Estimates, from a fitted model

For each compound: ML-estimated indentation hardness [GPa]; ML-estimated linear thermal expansion coefficient [10⁻⁶/K]; ML-estimated energy of formation [eV per atom]
YEuFe2Tl: 2.9 15.6 -0.17
AgZn2Al0.9Ga0.1Te4: 1.8 8.0 -0.49
MgPbAu: 1.6 17.9 -0.27
Rh7Si3: 8 10.4 -0.68
Dy3Nb2CoO11: 9 8.2 -3.20
Nb2Tl2SnS6: 1.4 13.6 -0.84
Sb5OB2: 4.7 12.6 -0.24